Machine-learning estimates, not calculations

Formula & Functional & Remark & Work of separation [J/m²] \\
\hline
R-3m CaCN2(11-20) on Fdd2 Ba3P4(010) & ML-predicted r2SCAN+rVV10 & - & 0.89 \\
hexagonal Zn(10-10)/trigonal CaMg$_2$N$_2$(0001) interface & ML-predicted r2SCAN+rVV10 & this method failed a lab check: work of separation & 1.01 \\
P213 PdGa(110) on Fm-3m SrTe(100) & ML-predicted r2SCAN+rVV10 & this method failed a lab check: work of separation & 1.03 \\
P-3m1 HfTe2(0001) on P21/c NdCuS2(001) & ML-predicted r2SCAN+rVV10 & this method failed a lab check: work of separation & 0.3 \\
Sb(0001) bonded to corundum-structured Al$_2$O$_3$(11−20) & ML-predicted r2SCAN+rVV10 & this method failed a lab check: a work of adhesion's change between two substrates & 0.33 \\
P63/mcm Mn5Ge3(10-10) on Fm-3m Th(110) & ML-predicted r2SCAN+rVV10 & - & 2.56 \\
NaCl-type ThSe(100)/cubic V$_3$Ge(100) interface & ML-predicted r2SCAN+rVV10 & - & 2.14 \\
P4/nmm PrOI(001) on F-43m BP(100) & ML-predicted r2SCAN+rVV10 & - & 0.19 \\
hexagonal NiAs(10-10)/tetragonal TiAl$_3$(101) interface & ML-predicted r2SCAN+rVV10 & - & 2.83 \\
CsCl-type ThTe(110)/tetragonal MoO$_2$(001) interface & ML-predicted r2SCAN+rVV10 & - & 2.32 \\
tetragonal Ba$_2$HfS$_4$(001)/orthorhombic K$_2$PtS$_2$(001) interface & ML-predicted r2SCAN+rVV10 & - & 0.43 \\
C15 MgCu$_2$(111)/α2-Ti$_3$Al(0001) interface & ML-predicted r2SCAN+rVV10 & - & 3.89 \\
orthorhombic Bi$_2$S$_3$(100)/half-Heusler VFeSb(110) interface & ML-predicted r2SCAN+rVV10 & - & 1.45 \\
orthorhombic SrNbO$_3$(010)/tetragonal FePd(001) interface & ML-predicted r2SCAN+rVV10 & - & 3.33 \\
P63/mmc Re(0001) on I4/mcm CuAl2(101) & ML-predicted r2SCAN+rVV10 & - & 3.96 \\
Pd(001) bonded to RuB$_2$(210) & ML-predicted r2SCAN+rVV10 & this method has passed no lab check, and failed one on pairs that react & 4.01 \\
NaCl-type HoS(100)/tetragonal Hf$_5$Te$_4$(110) interface & ML-predicted r2SCAN+rVV10 & - & 1.08 \\
fluorite-type DyH$_2$(111)/α-Al(111) interface & ML-predicted r2SCAN+rVV10 & - & 1.52 \\
P-AuBr(001)/tetragonal SnO(001) interface & ML-predicted r2SCAN+rVV10 & - & 0.22 \\
CuPd(110) on Nb2C(01−11) (anti-CdI2 structure) & ML-predicted r2SCAN+rVV10 & this method has passed no lab check, and failed one on pairs that react & 3.6 \\
perovskite GdGaO$_3$(100)/C-type Dy$_2$O$_3$(110) interface & ML-predicted r2SCAN+rVV10 & - & 1.92 \\
orthorhombic TaNi$_3$(001)/cubic YPt$_3$(100) interface & ML-predicted r2SCAN+rVV10 & - & 4.24 \\
marcasite-type CuSe$_2$(010)/orthorhombic Ca$_2$Ge(001) interface & ML-predicted r2SCAN+rVV10 & this method failed a lab check: work of separation & 1.9 \\
half-Heusler LiAlGe(110)/PbFCl-type NdOCl(001) interface & ML-predicted r2SCAN+rVV10 & - & 0.46 \\
P63/mmc InSe(0001) on Fm-3m Be2C(111) & ML-predicted r2SCAN+rVV10 & - & 0.31 \\
tetragonal K$_2$MgH$_4$(001)/hexagonal WS$_2$(0001) interface & ML-predicted r2SCAN+rVV10 & - & 0.29 \\
orthorhombic TiSi(110)/tetragonal HfO$_2$(100) interface & ML-predicted r2SCAN+rVV10 & this method failed a lab check: work of separation & 1.65 \\
hexagonal Zr$_5$Si$_3$(0001)/cubic ZnS(111)A interface & ML-predicted r2SCAN+rVV10 & this method failed a lab check: work of separation & 2.18 \\
fcc Pd(110)/cubic LiI(100) interface & ML-predicted r2SCAN+rVV10 & this method failed a lab check: work of separation & 1.07 \\
tetragonal WSi$_2$(001)/D022 NbGa$_3$(001) interface & ML-predicted r2SCAN+rVV10 & - & 3.18 \\
hexagonal Re(0001)/trigonal SiO$_2$(01-11) interface & ML-predicted r2SCAN+rVV10 & this method failed a lab check: work of separation & 2.03 \\
tetragonal Zr$_5$Te$_4$(100)/rhombohedral InSe(0001) interface & ML-predicted r2SCAN+rVV10 & this method failed a lab check: work of separation & 0.23 \\